Estimates for ideal, clean interfaces

When cubic Ta (100) grown on tetragonal Gd₂BiO₂ (103) is calculated with estimated r²SCAN+rVV10, the ideal work of separation is 2.78 J/m2.
We ran estimated r²SCAN+rVV10 on Pm-3m PrCd(110) on R-3m Bi2Te2Se(0001) (remark: this method failed a lab check: work of separation) and found that its ideal work of separation is 1.09 J/m2.
We ran estimated r²SCAN+rVV10 on cubic YPt₂ (111) grown on trigonal SrMg₂N₂ (0001) (remark: this method failed a lab check: work of separation) and found that its ideal work of separation is 1.7 J/m2.
When tetragonal MnPd (001) grown on hexagonal Ti (101̄0) is calculated with estimated r²SCAN+rVV10, the ideal work of separation is 4.35 J/m2.
When orthorhombic SrCaSi (100) grown on tetragonal CuBS₂ (103) is calculated with estimated r²SCAN+rVV10, the ideal work of separation is 1.27 J/m2.
We ran estimated r²SCAN+rVV10 on rhombohedral RbDyS₂ (112̄0) grown on rhombohedral NaHoS₂ (0001) and found that its ideal work of separation is 0.6 J/m2.
We ran estimated r²SCAN+rVV10 on R-3m HgIn(01-12) on Fm-3m NaCl(100) (remark: this method failed a lab check: work of separation) and found that its ideal work of separation is 0.28 J/m2.
When cubic SiGe (110) grown on cubic LaN (100) is calculated with estimated r²SCAN+rVV10, the ideal work of separation is 1.33 J/m2.